Surrogate-model predictions

surrogate r2SCAN+rVV10 gives Pm-3m YPd3(111) on P-6m2 WC(10-10) a work of separation of 3.4 J/m².
surrogate r2SCAN+rVV10 predicts that Pm-3m PrCd(110) on Pnma NiGe(001) has a work of separation of 2.4 J/m².
surrogate r2SCAN+rVV10 predicts that the Ba(110)–PdCoO2(01−12) interface (remark: this method has passed no lab check, and failed one on pairs that react) has a work of separation of 2.2 J/m².
surrogate r2SCAN+rVV10 gives Pm-3m CuAu3(110) on C2/m Ga2O3(100) (remark: this method failed a lab check: work of separation) a work of separation of 0.9 J/m².